Machine-learning estimates, not calculations

Q: What does ML-predicted DFT-r2SCAN give for Cl migration by the vacancy mechanism in Nb (Im-3m) (bcc, on Nb's site, paired with a vacancy of Nb)?
A: The migration barrier is 1.09 eV.

Q: What does ML-DFT-r2SCAN give for Si interstitial migration in polar orthorhombic hafnia (charge state +2)?
A: The migration barrier is 1.62 eV.

Q: What does ML-DFT-HSE06 give for the Zn–vacancy pair in diamond-cubic germanium?
A: The Eb (positive if bound) for (Zn(Ge)-Vac(Ge))⁻¹ formed from Zn(Ge)⁻² + Vac(Ge)⁰ + h⁺ is 1.28 eV.

Task: estimate the ML-predicted DFT-HSE06 result for a pair made of an In-for-Zn substitution and a Te-for-O substitution in wurtzite zinc oxide (P6₃mc).
Answer: Eb (positive if bound) for neutral pair from neutral constituents 0.01 eV

Q: What does estimated DFT-HSE06 give for a pair made of a Fe-for-Hf substitution and H at an interstitial site in hafnon (hafnium silicate)?
A: The Eb (positive if bound) for (Fe(Hf)-Hᵢ)⁰ formed from Fe(Hf)⁻¹ + Hᵢ⁺¹ is 0.91 eV.

Q: What does ML-estimated DFT-HSE06 give for a pair made of a Fe-for-Al substitution and a Ga-for-Al substitution in 2H-aluminum nitride?
A: The Eb (positive if bound) for neutral pair from neutral constituents is -0.02 eV.

Task: estimate the estimated DFT-HSE06 result for P on N's site next to Y on Si's site in β-Si3N4 (P63/m) (remark: shallow levels aren't counted).
Answer: (-1/-3) transition level above the valence band 5.6 eV

Q: What does ML-predicted DFT-HSE06 give for a pair made of a Li-for-Ga substitution and the Ga self-interstitial in monoclinic gallium(III) oxide (remark: shallow levels aren't counted)?
A: The (+3/+2) triple donor level above the valence band is 0.27 eV.

Q: What does ML-estimated DFT-HSE06 give for a pair made of an Al vacancy defect and Li at an interstitial site in sapphire (aluminum oxide)?
A: The Eb (positive if bound) for p-type limit, EF = Ev is 0.47 eV.

Task: estimate the ML-estimated DFT-HSE06 result for Mn on Sn's site next to P on Sn's site in rutile SnO2 (P42/mnm).
Answer: Eb (positive if bound) for (Mn(Sn)-P(Sn))⁰ formed from Mn(Sn)⁻¹ + P(Sn)⁺¹ 0.71 eV

Q: What does ML-DFT-HSE06 give for Re on Mo's site next to interstitial Co in 2H-MoS2 (P63/mmc)?
A: The Eb (positive if bound) for (Re(Mo)-Coᵢ)⁰ formed from Re(Mo)⁰ + Coᵢ⁰ is 0.3 eV.

Q: What does ML-predicted DFT-HSE06 give for a pair made of an Al-for-Zr substitution and a Mo-for-Zr substitution in zircon (ZrSiO₄)?
A: The Eb (positive if bound) for (Al(Zr)-Mo(Zr))⁰ formed from Al(Zr)⁻¹ + Mo(Zr)⁺¹ is 0.4 eV.

Q: What does estimated DFT-HSE06 give for a pair made of an Au-for-Si substitution and a C vacancy defect in 4H-silicon carbide?
A: The Eb (positive if bound) for (Au(Si)-Vac(C))⁻¹ formed from Au(Si)⁻¹ + Vac(C)⁰ is 3.97 eV.

Task: estimate the estimated DFT-HSE06 result for F interstitial migration in α-quartz silica (charge state +1).
Answer: migration barrier 1.6 eV

Task: estimate the surrogate DFT-HSE06 result for a pair made of Na at an interstitial site and the O self-interstitial in rhombohedral LAO (remark: shallow levels aren't counted).
Answer: (+2/+1) double donor level above the valence band 0.39 eV

Q: What does ML-DFT-HSE06 give for a pair made of a N-for-S substitution and a Se-for-S substitution in 2H-tungsten disulfide (P6₃/mmc)?
A: The Eb (positive if bound) for (N(S)-Se(S))⁻¹ formed from N(S)⁻¹ + Se(S)⁰ is 0.04 eV.

Q: What does ML-DFT-HSE06 give for a pair made of a Ca-for-In substitution and N at an interstitial site in bixbyite indium(III) oxide (Ia-3)?
A: The Eb (positive if bound) for (Ca(In)-Nᵢ)⁻¹ formed from Ca(In)⁻¹ + Nᵢ⁰ is 0.38 eV.

Q: What does ML-estimated DFT-r2SCAN give for La interstitial migration in rhombohedral yttrium oxyfluoride (charge state +3)?
A: The migration barrier is 2.34 eV.

Task: estimate the ML-DFT-HSE06 result for Se on S's site next to interstitial H in zinc-blende ZnS (F-43m) (remark: shallow levels aren't counted).
Answer: (+1/-1) transition level above the valence band 2.21 eV

Task: estimate the ML-DFT-HSE06 result for a pair made of a C-for-Se substitution and a Si-for-W substitution in 2H-tungsten diselenide.
Answer: Eb (positive if bound) for n-type limit, EF = Ec -0.82 eV

Q: What does surrogate DFT-HSE06 give for a pair made of a Ca-for-Ga substitution and a Lu-for-Ga substitution in wurtzite gallium nitride (P6₃mc)?
A: The Eb (positive if bound) for (Ca(Ga)-Lu(Ga))⁺¹ formed from Ca(Ga)⁺¹ + Lu(Ga)⁰ is 0.08 eV.

Task: estimate the surrogate DFT-HSE06 result for a pair made of a C-for-Al substitution and Cu at an interstitial site in zinc-blende aluminum arsenide.
Answer: Eb (positive if bound) for n-type limit, EF = Ec 1.17 eV

Q: What does surrogate DFT-HSE06 give for a pair made of a substitutional As impurity and a substitutional Ta impurity in c-silicon (remark: shallow levels aren't counted)?
A: The (+2/+1) double donor level above the valence band is 0.49 eV.

Q: What does ML-predicted DFT-HSE06 give for Hf interstitial migration in zinc-blende boron arsenide (charge state +1)?
A: The migration barrier is 2.86 eV.

Q: What does ML-estimated DFT-HSE06 give for a pair made of an In-for-Ga substitution and a K-for-Ga substitution in zinc-blende gallium arsenide (F-43m) (remark: shallow levels aren't counted)?
A: The (0/-1) acceptor level above the valence band is 0.46 eV.

Q: What does ML-estimated DFT-HSE06 give for a pair made of a B-for-Zr substitution and a Hf vacancy defect in ordered Hf₀.₅Zr₀.₅O₂ (Pc) (ordered alloy phase)?
A: The Eb (positive if bound) for neutral pair from neutral constituents is 1.18 eV.

Task: estimate the ML-predicted DFT-HSE06 result for a pair made of a Mg-for-Be substitution and F at an interstitial site in bromellite (beryllium oxide) (remark: shallow levels aren't counted).
Answer: (-1/-3) transition level below the conduction band 0.56 eV

Q: What does ML-predicted DFT-HSE06 give for Ba on Zn's site next to a vacancy of Zn in zinc-blende ZnSe (F-43m)?
A: The Eb (positive if bound) for (Ba(Zn)-Vac(Zn))⁻² formed from Ba(Zn)⁰ + Vac(Zn)⁻² is 0.49 eV.

Task: estimate the ML-estimated DFT-HSE06 result for As interstitial migration in rock-salt magnesium oxide (charge state +5).
Answer: migration barrier 3.03 eV

Task: estimate the estimated DFT-HSE06 result for Ti interstitial migration in zinc-blende cadmium telluride (charge state +3).
Answer: migration barrier 1.21 eV

Task: estimate the estimated DFT-HSE06 result for a pair made of an In vacancy defect and vanadium at an interstitial site in InGaZnO₄ (IGZO) (P2/m) (ordered alloy phase) (remark: shallow levels aren't counted).
Answer: (+1/0) donor level above the valence band 1.42 eV